These calculated values have been blurred a little, so none is exact

{"compound": "α-quartz SiO2", "system": "complex of tin replacing a silicon atom and zirconium in place of one silicon atom", "method": "approximate HSE06", "remark": "the host may rearrange around Sn_Si–Zr_Si(-1)", "binding energy (attraction positive) for Sn_Si(-1) + Zr_Si(0) → Sn_Si–Zr_Si(-1) [eV]": 0.17}